Learned estimates of DFT results for real and hypothetical materials:

ML-r2SCAN run on Hf2NbC3 [P6_3mc, #186], (Hf_Nb + Nb_Hf) defect complex, charge: 0 finished: formation energy of a close antisite pair = -0.15 eV